# Predictions of a model fitted to DFT for possibly hypothetical materials (not simulated directly)

formula & space group & case & functional & remark & result \\
\hline
orthorhombic LaW3O9(110) surface & Cmcm, no. 63 & - & ML-DFT (r2SCAN) & - & surface formation energy 1.05 J/m² \\
cubic CdTe & F-43m, no. 216 & tellurium interstitial migration, path: the easiest & ML-r²SCAN+rVV10 on a learned potential's paths & - & barrier height for migration 0.10 eV \\
BaLaNiSi3 & Fmmm & - & ML-DFT (r2SCAN) & - & K0 76 GPa \\
Cd2Ge2N3Sb & C2 & (102) surface, from the bulk band edges & ML-hybrid DFT (HSE06) & - & ionization potential (IP) 4.98 eV \\
K0.5Na0.5Nb0.75Sb0.25O3/CaSnO3 heterojunction, pseudomorphic on LaAl0.25Sc0.75O3(001) & - & - & an ML model of a dielectric-dependent hybrid + spin-orbit coupling & this method failed a lab check & Ec(CaSnO3) - Ec(K0.5Na0.5Nb0.75Sb0.25O3) 0.94 eV \\
tetragonal Sr2PdZn7 & P-4m2, no. 115 & - & ML-r²SCAN+rVV10 & - & predicted Eg 0.00 eV \\
stack with a mixed oxide of beryllium (50%) and thulium (50%) between amorphous SiO2 and amorphous HfO2 at a coverage of 10.9×10¹⁴ cations/cm² & - & - & ML-DFT (r2SCAN) & a learned potential made the glass; this method failed a lab check; the HfO2 is largely crystalline & Vth shift -0.133 V \\
triclinic AuPSe4 & P-1, no. 2 & - & ML-r²SCAN+rVV10 & - & effective mass of electrons 0.95 m0 \\
hexagonal Sr2Ca3Pd9P7 & P-6, no. 174 & - & ML-r²SCAN+rVV10 & - & shear modulus G 44.3 GPa \\
Hg0.5625Cd0.4375Te/Zn0.1875Cd0.8125Te heterojunction, pseudomorphic on Hg0.625Zn0.375Te(001) & - & - & ML-HSE06 + spin-orbit coupling & this method failed a lab check & Ec(Zn0.1875Cd0.8125Te) - Ec(Hg0.5625Cd0.4375Te) 0.73 eV \\
Sr7O(BO3)4 & C2/c & - & ML-DFT (r2SCAN) & - & K0 79 GPa \\
In0.9375Al0.0625As0.75P0.25/AlP0.125Sb0.875 heterojunction, pseudomorphic on In0.25Ga0.75As(001) & - & - & ML-HSE06 + spin-orbit coupling & this method failed a lab check & Ec(AlP0.125Sb0.875) - Ec(In0.9375Al0.0625As0.75P0.25) 0.61 eV \\
tetragonal Mg2CdBeS4 & I-42m, no. 121 & neutral cadmium vacancy (VCd), Cd-rich & ML-DFT (r2SCAN) & - & defect formation enthalpy ΔHf 4.59 eV \\
rhombohedral Ba2CaBi6Te12 & R-3m, no. 166 & - & ML-r²SCAN+rVV10 & - & effective hole mass 0.59 m0 \\
amorphous Ge56S44 & - & - & ML-r²SCAN+D3 & a learned potential made the glass & predicted energy gap excluding band tails 1.46 eV \\
tetragonal N2MnC2(211) surface & P4/mbm, no. 127 & - & ML-r²SCAN+rVV10 & - & surface formation energy 0.52 J/m² \\
Hf3Pt3In & P-3m1 & - & ML-r²SCAN+rVV10 & - & predicted Eg 0.00 eV \\
orthorhombic PbInBa2 & Cmcm, no. 63 & - & ML-r²SCAN+rVV10 & - & shear modulus G 15.8 GPa \\
orthorhombic K4ScFeBi14 & Imm2, no. 44 & - & ML-DFT (r2SCAN) & - & electrical resistivity at 300 K 126 uOhm cm \\
hexagonal CsFrSi4O9(12-30) surface & P63, no. 173 & - & ML-DFT (r2SCAN) & - & ionization potential (IP) 5.13 eV \\
monoclinic Li4PbTiO6 & C2, no. 5 & - & ML-DFT (r2SCAN) & - & predicted Eg 2.84 eV \\
Li2Ir & Cmmm & Ir and Li on each other's sites, charge: 0 & ML-DFT (r2SCAN) & - & site-exchange energy for two neighboring atoms 1.84 eV \\
amorphous GaScO3 on GaN & - & - & ML-r²SCAN with hybrid band edges & a learned potential made the glass; this method failed a lab check & Ec(GaScO3) - Ec(GaN) 1.18 eV \\
orthorhombic Ca2SiTe4(100) surface & Pnma, no. 62 & - & ML-DFT (r2SCAN) & - & ionization potential (IP) 5.42 eV \\